According to ML-r2SCAN+D3, amorphous Ga16Ge4Te80 (remark: a learned potential made the glass) has a per-atom formation energy of -0.04 eV/atom.
At the ML-r2SCAN+D3 level, amorphous Ga–Ge–Se (12 at.% Ga, 6 at.% Ge and 82 at.% Se) (remark: a learned potential made the glass) shows a per-atom formation energy of -0.14 eV/atom.
According to ML-r2SCAN+D3, amorphous Ge17Si8S14Te41Se20 (remark: a learned potential made the glass) has a per-atom formation energy of -0.12 eV/atom.
At the ML-r²SCAN level, amorphous Si-Al-Sc-O-N (cation ratio Si:Al:Sc = 69:25:6, N/(N+O) = 0.35) (remark: a learned potential made the glass) shows a per-atom formation energy of -2.27 eV/atom.
At the ML-r2SCAN+D3 level, amorphous As–Sb–S (19 at.% As, 63 at.% Sb and 18 at.% S) (remark: a learned potential made the glass) shows a per-atom formation energy of -0.02 eV/atom.
At the ML-r2SCAN+D3 level, amorphous Te45Si10Se45 (remark: a learned potential made the glass) shows a per-atom formation energy of -0.06 eV/atom.
At the ML-r²SCAN level, amorphous LaTaSiOx (La:Ta:Si = 50:33:17) (remark: a learned potential made the glass) shows a per-atom formation energy of -3.36 eV/atom.
According to ML-r²SCAN, amorphous Sb43Al43Y14 oxide (remark: a learned potential made the glass) has a per-atom formation energy of -2.59 eV/atom.
According to ML-r²SCAN, amorphous Si-Ti-O-N (cation ratio Si:Ti = 57:43, N/(N+O) = 0.23) (remark: a learned potential made the glass) has a per-atom formation energy of -2.45 eV/atom.
At the ML-r²SCAN level, amorphous Si-Ti-Sc-O-N (cation ratio Si:Ti:Sc = 56:24:20, N/(N+O) = 0.2) (remark: a learned potential made the glass) shows a per-atom formation energy of -2.67 eV/atom.
At the ML-r²SCAN level, amorphous Si-Sc-O-N (cation ratio Si:Sc = 70:30, N/(N+O) = 0.36) (remark: a learned potential made the glass) shows a per-atom formation energy of -2.39 eV/atom.
At the ML-r²SCAN level, amorphous MgAlSiOx (Mg:Al:Si = 41:40:19) (remark: a learned potential made the glass) shows a per-atom formation energy of -3.00 eV/atom.
According to ML-r²SCAN, amorphous SiAlLaOx (Si:Al:La = 52:37:11) (remark: a learned potential made the glass) has a per-atom formation energy of -3.08 eV/atom.
According to ML-r²SCAN, amorphous Ge-La-Y-O-N (cation ratio Ge:La:Y = 57:22:21, N/(N+O) = 0.4) (remark: a learned potential made the glass) has a per-atom formation energy of -2.09 eV/atom.
According to ML-r2SCAN+D3, amorphous Ti–As–Se–S (5 at.% Ti, 5 at.% As, 6 at.% Se and 84 at.% S) (remark: a learned potential made the glass) has a per-atom formation energy of -0.06 eV/atom.
At the ML-r²SCAN level, amorphous AlMgLaSiOx (Al:Mg:La:Si = 63:18:16:3) (remark: a learned potential made the glass) shows a per-atom formation energy of -3.19 eV/atom.